Estimated by a model fitted to DFT

zircon-type ZrSiO4, Sr_Si-Zr_O pair by ML-predicted HSE06 => binding energy of the +4 complex 5.62 eV